At the ML-HSE06 with spin–orbit coupling level, In0.0625Al0.0625Ga0.875N/Mg0.375Zn0.625O on Al0.1875Ga0.8125N(10−10) shows an estimated band gap E<sub>g</sub> of the first layer of 3.1 eV.

According to ML-HSE06, monoclinic C<sub>16</sub>H<sub>13</sub>FO<sub>2</sub> (P2<sub>1</sub>, No. 4) has an estimated E<sub>g</sub> (direct) of 3.8 eV.

According to ML-r2SCAN, tetragonal Hf<sub>2</sub>IrCo (P4/mmm, No. 123) has an imaginary permittivity ε″ at 633 nm of 15.

According to ML-r2SCAN+U+rVV10, monoclinic C<sub>7</sub>H<sub>7</sub>NO (P2<sub>1</sub>/c, No. 14) has a C<sub>11</sub> of 22 GPa.

According to ML-r2SCAN, monoclinic CsMn(OCN)<sub>3</sub> (P2<sub>1</sub>/c, No. 14) has an estimated volume deformation potential of the minimum direct band gap of 2.8 eV.

According to ML-r2SCAN, Sr2SnF8 (Cm) has a hole DOS mass m<sub>dh</sub> of 16 m₀.

At the ML-r2SCAN level, orthorhombic CeZnAl (Pnma, No. 62) shows a spin polarisation P(E<sub>F</sub>) of 48 %.

At the ML-r2SCAN+rVV10 and r2SCAN level, rhombohedral BiPSe<sub>3</sub> (R3m, No. 160) shows a strongest IR peak position of 81 cm^-1.

At the ML-r2SCAN level, Y2NiSi2 (C2/m) shows a v<sub>m</sub> of 4.0 km s⁻¹.

According to ML-r2SCAN, monoclinic K<sub>2</sub>Tl<sub>2</sub>IrO<sub>6</sub> (C2/m, No. 12) has an interband contribution to ε<sub>2</sub> at 1.25 eV of 1.2.

According to ML-r2SCAN+rVV10, triclinic C<sub>5</sub>H<sub>22</sub>B<sub>11</sub>NSb (P-1, No. 2) has a mass per unit volume of 1.6 g/cm3.

At the ML-r2SCAN+U level, monoclinic MnClO<sub>4</sub> (P2/c, No. 13) shows an electron DOS effective mass of 3 m₀.

At the ML-r2SCAN+rVV10 shifted to the HSE06 gap level, Cs2GeAs2Se6 (P-3) shows a n<sub>o</sub>(589 nm) of 3.1.

According to ML-r2SCAN, MgFeIr2Ag2In2 (P-4m2) has a DOS at the Fermi level of 0.38 per eV per atom.

At the ML-r2SCAN level, orthorhombic Ca<sub>2</sub>PtAg<sub>3</sub> (Pmm2, No. 25) shows a formation energy with SOC of -0.4 eV atom⁻¹.

According to ML-r2SCAN+rVV10, the Cr(110)/TiSi(001) (FeB type) interface (remark: this method failed a lab check) has a wetting angle of 82 °.

At the ML-HSE06 level, a phosphorus substitutional on oxygen (P<sub>O</sub>) in orthorhombic ordered Sn<sub>0.75</sub>Ge<sub>0.25</sub>O<sub>2</sub> (Immm, No. 71) (remark: further charges may be stable) shows an E<sub>CBM</sub> - E(+1/0) of 0.6 eV.

At the ML-r2SCAN level, rhombohedral In<sub>2</sub>Mg<sub>3</sub> (R-3m, No. 166) shows a LSPR quality factor −ε′/ε″ (λ = 633 nm) of 1.8.

According to ML-r2SCAN, CdMnSn2O7 (Cmcm) (at 300 K) has a frequency ω at which the normalized cumulative κ<sub>L</sub> reaches 50% of 67 cm^-1.

According to ML-r2SCAN+rVV10 shifted to the HSE06 gap, orthorhombic Rb<sub>2</sub>S<sub>2</sub> (dirubidium disulfide) (Pbam, No. 55) has a birefringence in the long-wavelength limit of 0.16.

According to ML-r2SCAN, MgRh2CuB (P4/mmm, tetragonal) has an interband contribution to ε<sub>2</sub> at 5 eV of 5.8.

At the ML-r2SCAN level, SrPbGeS4 (P212121) shows a hole polaron coupling constant (Froehlich alpha) of 3.

According to ML-r2SCAN+rVV10 shifted to the HSE06 gap, monoclinic Tl<sub>2</sub>(OH)F (P2<sub>1</sub>/m, No. 11) has a η<sub>max</sub> of an ideal 0.5 μm thick solar cell (direct transitions only) of 6 %.

At the ML-r2SCAN level, tetragonal TaCu<sub>12</sub>Sn<sub>3</sub> (P4/mmm, No. 123) shows a bandgap calculated with spin–orbit coupling (SOC) of 0.0 eV.

At the ML-r2SCAN level, monoclinic LaMg<sub>11</sub>Ni (C2/m, No. 12) shows a R at λ = 650 nm of 72 %.

According to ML-r2SCAN, tetragonal Ti<sub>3</sub>Be<sub>14</sub>Mo<sub>21</sub>Pd<sub>2</sub> (I4/mmm, No. 139) has a magnetic polarization J of 0.01 T.

At the ML-r2SCAN level, LiMg4Ag3O6 (I41/amd) shows a hole DOS mass m<sub>dh</sub> of 3.4 m₀.

At the ML-r2SCAN+U level, monoclinic Ga<sub>5</sub>O<sub>8</sub> (C2/m, No. 12) (at T = 300 K) shows a four-phonon scattering as a percentage of all scattering of heat-carrying phonons of 7.

According to ML-r2SCAN shifted to the HSE06 gap, triclinic La<sub>2</sub>MoTe<sub>4</sub>O<sub>14</sub> (P-1, No. 2) has a birefringence at 589 nm of 0.10.

According to ML-r2SCAN+rVV10, rhombohedral KAcTeSe (R3m, No. 160) has an effective hole mass parallel to the ab plane of 0.8 m₀.

According to ML-r2SCAN, hexagonal Mg<sub>3</sub>Al<sub>3</sub>Ge<sub>2</sub>As<sub>12</sub>Se<sub>4</sub> (P6<sub>3</sub>/mmc, No. 194) has a modulus of hydrostatic compression of 43 GPa.

According to ML-HSE06, tetragonal Cs<sub>2</sub>RuI<sub>2</sub>Br<sub>4</sub> (I4/mmm, No. 139) has an estimated SOC-corrected minimum direct gap of 1.3 eV.